# Machine-learning estimates for known or invented materials (not calculations)

formula  space group  case  method  remark  result
EuCuBi(112̄2) slab  No. 194  -  ML-RPBE  -  adsorption energy of atomic hydrogen at the GGA-RPBE level -0.39 eV
CaTi2AlCu2Ni4  R-3m  -  ML-r2SCAN  -  E_f -0.33 eV/atom
GaSb₀.₆₈₇₅As₀.₃₁₂₅/In₀.₈₁₂₅Ga₀.₁₈₇₅As₀.₆₈₇₅P₀.₃₁₂₅ heterojunction, coherently strained to (001)-oriented InP  -  -  ML-HSE06 with spin–orbit coupling  this method failed a lab check  barrier height for electrons going from GaAs₀.₃₁₂₅Sb₀.₆₈₇₅ to In₀.₈₁₂₅Ga₀.₁₈₇₅As₀.₆₈₇₅P₀.₃₁₂₅ -0.55 eV
Zn₃MnO₄  No. 156  -  ML-HSE06, on the structure from r2SCAN  -  ion-clamped dielectric constant 3.98
Cu2HfTe4  R-3m  (01-12) surface  ML-r2SCAN+rVV10  -  surface energy per unit area 0.35 J/m2
Cd₃Bi(H₂AsO₃)₈·4H₂O  No. 1  -  ML-r2SCAN+rVV10  -  E_f -1.09 eV/atom
CuZn(110) contact to 1L-PbI₂  -  -  ML-r2SCAN+rVV10 with HSE06 band edges  this method failed a lab check  n-type SBH 0.25 eV
Ba(OH)₂  No. 62  -  ML-r2SCAN  -  E_f -1.97 eV/atom